Learned estimates of DFT results for possibly hypothetical materials (not calculations):

[ML-r2SCAN+rVV10] GaSc3 (space group Im-3m): Young modulus = 103 GPa
[ML-r²SCAN] Y2Pt3AuSi4 (space group P-4m2): bare Drude plasma energy = 5.23 eV
[ML-r²SCAN] LaRhPdRu2 (space group P-42m): stiffness matrix element C12 = 132 GPa
[ML-r²SCAN] Ti3NbO8 (space group P2/m): volume per atom = 10.8 Å³/atom
[ML-r²SCAN] BaPd4Ni2 (space group I4/mmm): ε″ (interband, 0.75 eV) = 40.9
[ML-r2SCAN shifted to the HSE06 gap] ReAs4 (space group Pbca): photon energy hν at the 1 per micron onset of direct absorption = 1.25 eV
[ML-r²SCAN] MgAlSnN3 (space group Cc), V_N^0: change in net spin moment caused by a single vacancy = 0.716 μ_B
[ML-r2SCAN+rVV10] BaSrPtAg (space group R3m): Young modulus = 31.7 GPa
[ML-r²SCAN] Y7Mg16Ga44Ir3 (space group P6/mmm): energy of the lowest-lying plasmon = 13.9 eV
[ML-r²SCAN] MoRhAs (space group Pnma): ρ_0λ product = 48.2 ×10⁻¹⁶ Ω m²
[ML-r²SCAN] Sc10Ag3IrN4 (space group P4/mmm): Poisson's ratio ν = 0.262
[ML-r2SCAN+rVV10] Pm-3m TiTc(100) on Fm-3m TbAs(100): contact potential across the interface = 0.25 eV